# Learned estimates of DFT results for materials that may not exist

| Crystal | Method | Remark | Ideal work of separation [J/m²] |
|---|---|---|---|
| aluminum (111)/nickel monosilicide (011) | ML-r²SCAN+rVV10 | this method failed a lab check | 2.27 |
| Al3Sc(111) on KBr(110) (rock salt structure) | ML-r²SCAN+rVV10 | this method failed a lab check | 0.38 |
| aluminum (111)/osmium dioxide (101) | ML-r²SCAN+rVV10 | this method failed a lab check | 3.28 |
| Ti(0001) on SrF2(111) (fluorite structure) | ML-r²SCAN+rVV10 | this method failed a lab check | 0.85 |
| titanium aluminide (101)/PtCoO2 (11−20) | ML-r²SCAN+rVV10 | this method failed a lab check | 4.18 |
| ruthenium (0001)/magnesium fluoride (110) | ML-r²SCAN+rVV10 | this method failed a lab check | 0.70 |
| nickel (111)/ZrO2-ended barium zirconate (001) | ML-r²SCAN+rVV10 | this method failed a lab check | 1.43 |
| thallium (0001)/lanthanum phosphate (010) | ML-r²SCAN+rVV10 | this method failed a lab check | 0.36 |
| CuZn(110) on CdF2(110) (fluorite structure) | ML-r²SCAN+rVV10 | this method failed a lab check | 1.06 |
| titanium aluminide (101)/sodium tantalate (001) | ML-r²SCAN+rVV10 | this method failed a lab check | 1.79 |
| ruthenium aluminide (110)/potassium tantalate (110) | ML-r²SCAN+rVV10 | this method failed a lab check | 1.20 |
| tantalum (110)/potassium chloride (001) | ML-r²SCAN+rVV10 | this method failed a lab check | 0.37 |
| cadmium (0001)/Ti-ended titanium tin carbide (0001) | ML-r²SCAN+rVV10 | this method failed a lab check | 2.96 |
| antimony (0001)/Zr-ended calcium zirconate (010) | ML-r²SCAN+rVV10 | this method failed a lab check | 0.43 |
| osmium (0001)/vanadium nitride (001) | ML-r²SCAN+rVV10 | this method failed a lab check | 2.74 |
| tantalum (110)/magnesium carbonate (10−14) | ML-r²SCAN+rVV10 | this method failed a lab check | 0.81 |
| Cd(0001) on TiO2-ended SrTiO3(001) (cubic perovskite structure) | ML-r²SCAN+rVV10 | this method failed a lab check | 0.66 |
| CuPd (110)/Li-ended lithium aluminate (101) | ML-r²SCAN+rVV10 | this method failed a lab check | 0.77 |
| palladium (111)/yttrium orthovanadate (110) | ML-r²SCAN+rVV10 | this method failed a lab check | 0.89 |
| Ir(111) on YB6(111) (calcium hexaboride structure) | ML-r²SCAN+rVV10 | this method failed a lab check | 3.29 |
| lithium (110)/baddeleyite-type zirconia (001) | ML-r²SCAN+rVV10 | this method failed a lab check | 1.56 |
| palladium (001)/sodium oxide (110) | ML-r²SCAN+rVV10 | this method failed a lab check | 1.35 |
| nickel monoaluminide (110)/TiSi-ended pentatitanium trisilicide (0001) | ML-r²SCAN+rVV10 | this method failed a lab check | 3.01 |
| tungsten (110)/C49-type titanium disilicide (010) | ML-r²SCAN+rVV10 | this method failed a lab check | 4.47 |